Estimates for ideal, clean interfaces

Within ML-estimated r²SCAN+rVV10, La4Ti3O12(10-14) with a HoS(100) overlayer (remark: this method failed a lab check: work of separation) is found to have a work of separation per unit area of 1.3 J/m^2.

Within ML-estimated r²SCAN+rVV10, PrN(100) with a MgO2H2(0001) overlayer is found to have a work of separation per unit area of 0.72 J/m^2.

Co2MnGa(110) with a Cr5B3(101) overlayer was studied in ML-estimated r²SCAN+rVV10, where its work of separation per unit area equals 4.88 J/m^2.

Within ML-estimated r²SCAN+rVV10, Pmn21 Cu2MgSiSe4(010) on P63/mmc LiNbO2(0001) is found to have a work of separation per unit area of 0.52 J/m^2.

P3121 AlPO4(0001) on R-3 ZnGeO3(0001) was studied in ML-estimated r²SCAN+rVV10, where its work of separation per unit area equals 1.9 J/m^2.

Within ML-estimated r²SCAN+rVV10, Hf(0001) on Al2O3(01−12) (corundum structure) (remark: this method failed a lab check: a work of adhesion's change between two substrates) is found to have an interface separation energy of 2.25 J/m^2.

Within ML-estimated r²SCAN+rVV10, TlBr(110) with a CoGa(110) overlayer (remark: this method failed a lab check: work of separation) is found to have a work of separation per unit area of 0.65 J/m^2.

the La(111)/La-ended La2SiO5(010) (X1 oxyorthosilicate structure) interface was studied in ML-estimated r²SCAN+rVV10 (remark: this method failed a lab check: a work of adhesion's change between two substrates), where its interface separation energy equals 1.27 J/m^2.

Se(10-10) with a NdB6(111) overlayer was studied in ML-estimated r²SCAN+rVV10 (remark: this method failed a lab check: work of separation), where its work of separation per unit area equals 0.99 J/m^2.

ZnAl2S4(111) with a PtTe2(0001) overlayer was studied in ML-estimated r²SCAN+rVV10 (remark: this method failed a lab check: work of separation), where its work of separation per unit area equals 0.69 J/m^2.

Fm-3m NbC(100) on Fm-3m PaAs(100) was studied in ML-estimated r²SCAN+rVV10, where its work of separation per unit area equals 1.72 J/m^2.

Within ML-estimated r²SCAN+rVV10, P63/mmc Ti2GaN(10-11) on Pm-3m ScRh3(100) is found to have a work of separation per unit area of 4.33 J/m^2.

Ta2GaC(0001) with a Pd2Si(0001) overlayer was studied in ML-estimated r²SCAN+rVV10, where its work of separation per unit area equals 4.7 J/m^2.

ThRh3(100) with an Ir(111) overlayer was studied in ML-estimated r²SCAN+rVV10, where its work of separation per unit area equals 4.72 J/m^2.

In(001) with a V3Sb(100) overlayer was studied in ML-estimated r²SCAN+rVV10, where its work of separation per unit area equals 2.16 J/m^2.

NbGa3(001) with a HgIn(01-12) overlayer was studied in ML-estimated r²SCAN+rVV10, where its work of separation per unit area equals 1.85 J/m^2.